Estimated by a model fitted to DFT

- rutile SnO2 (P4_2/mnm, #136), pair made of a calcium-on-tin substitution and a tantalum-on-tin substitution (Ca_Sn–Ta_Sn): ML-estimated HSE E_b for (Ca_Sn-Ta_Sn)⁻¹ formed from Ca_Sn⁻² + Ta_Sn⁺¹ (positive means attraction) 1.3 eV